Within an ML model of a dielectric-dependent hybrid + SOC, Sr0.5Pb0.5Zr0.5Sn0.5O3/Ba0.5Pb0.5TiO3 on GdScO3(001) (remark: this method failed a lab check) is found to have a valence band discontinuity ΔE_v (positive if higher in Sr0.5Pb0.5Zr0.5Sn0.5O3) of -0.16 eV.